# Neural-network predictions for real and hypothetical materials

We ran ML-HSE06 on an O vacancy defect in Na5Ac6Np3TaO23 (C2) (remark: further charges may be stable) and found that its acceptor level (0/-) above Ev is 3.07 eV. We ran ML-r2SCAN with HSE06 band edges on the K self-interstitial in Cs2K4Mo6O21 (cesium potassium molybdenum oxide) (P-1) (remark: further charges may be stable) and found that its donor level (+/0) above Ev is 4.21 eV. We ran ML-r2SCAN on Ba3Ga4O9 (barium gallium oxide) (R-3m) and found that its electronic part of the relative permittivity at the r²SCAN level is 3.68. When SrNiF6 (strontium nickel fluoride) (R-3m) is calculated with ML-r2SCAN, quasi-harmonic to first order, the r2SCAN-calculated average linear thermal expansivity at T = 300 K is 21.5 ×10⁻⁶ K⁻¹. When the (101) surface of FeV2Se4 (iron vanadium selenide) (C2/m) is calculated with ML-r2SCAN+rVV10, the electron work function is 5.04 eV. When the (11-1) surface of Sm2Os2Sn intermetallic (C2/c) is calculated with ML-RPBE, the RPBE ΔE_ads(*N) is -1.10 eV. We ran ML-r2SCAN on Y4Si2C (C2/m) and found that its heat of formation is -0.66 eV per atom. We ran ML-r2SCAN+rVV10, quasi-harmonic to first order on Ta4Ir3 (P-31m) and found that its r2SCAN-calculated average linear thermal expansivity at T = 300 K is 6.2 ×10⁻⁶ K⁻¹. When bilayer SrBr2O4 is calculated with ML-r2SCAN+rVV10 (remark: this method failed a lab check), the work of separation is 0.370 J m⁻². When MgHfAu2 (P4/mmm) is calculated with ML-r2SCAN, the electrical resistivity at 300 K is 17.2 μΩ·cm. We ran ML-r2SCAN+rVV10 on NaGdZnSe3 (sodium gadolinium zinc selenide) (Cmcm) (remark: without LO-TO splitting) and found that its highest-frequency Γ mode without LO–TO splitting is 228 cm^-1. We ran ML-r2SCAN on the Hf3Ga/hafnium silicate interface (remark: a learned potential made the glass; this method failed a lab check) and found that its EWF is 3.93 eV. When the (131) surface of La2Cu4Mn5 (Fmmm) is calculated with ML-r2SCAN, the electron work function is 3.41 eV. We ran ML-r2SCAN+U, with HSE06's ε∞ on In2Ti3SnO11 (P-1) and found that its total (electronic + ionic) dielectric constant is 25.8. When SrCa2Sc2 intermetallic (P2_1/m) is calculated with ML-r2SCAN, the predicted electronic band gap is 0.00 eV. When the (102) surface of ScCo2Ga intermetallic (P4/mmm) is calculated with ML-r2SCAN, the electron work function is 4.13 eV.